According to ML-r2SCAN+rVV10 with HSE06 band edges, a V_Ga center in ordered GaAs₀.₅P₀.₅ [No. 122] (in the growth that favours it most) (remark: further charges may be stable) has a midgap formation energy of 2.5 eV.
According to ML-r²SCAN, Na(C₂H₅O₂Br)(BrO₃) [No. 9] has a mh of 7 m_e.
According to ML-r2SCAN+rVV10, Fm-3m Pt(111) on Cmcm CrB(111) (remark: this method failed a lab check) has a work of separation W_sep of 4.6 J/m2.
At the ML-r2SCAN+U level, DyICl [P63mc] shows a bulk modulus K of 18 GPa.
According to ML-r2SCAN+rVV10, a-BSiZrOx (B:Si:Zr = 51:27:22) (remark: a learned potential made the glass) has a tensile modulus of 54 GPa.
According to ML-r2SCAN with HSE06 band edges, a Ga_Cu center in KCu₃Te₂ [No. 12] (in the growth that favours it most) (remark: further charges may be stable) has a midgap formation energy of 1.5 eV.
According to ML-r2SCAN+rVV10, Ba₅In₂Fe₂Sn₄Br₂ [No. 166] has a bulk modulus K of 36 GPa.
According to ML-r2SCAN+rVV10, R-3m Pt2Te3(0001) on Pm-3m ZrIr3(100) (remark: this method failed a lab check) has a work of separation W_sep of 2.4 J/m2.
According to ML-r2SCAN+rVV10, a film of AlAsO₄(0001) on Ag₃PSe₄(010) (remark: this method failed a lab check) has a work of separation W_sep of 0.5 J/m2.
At the ML-r2SCAN+rVV10 level, KNdGeTe₄ [No. 4] (remark: without LO-TO splitting) shows a top zone-centre optical mode of 237 cm^-1.
At the ML-HSE06+SOC level, the interface of AlGaSb (Al fraction 0.0625) with In₀.₀₆₂₅Ga₀.₉₃₇₅As₀.₃₁₂₅Sb₀.₆₈₇₅, (001) orientation, at the in-plane lattice constant of Ga₀.₂₅Al₀.₇₅Sb (remark: this method failed a lab check) shows a VBM of the first layer relative to the second layer of 0.0 eV.
According to ML-r²SCAN, a (111)-oriented surface of FeRu₇ [No. 225] has a H adsorption energy (r2SCAN) of -0.7 eV.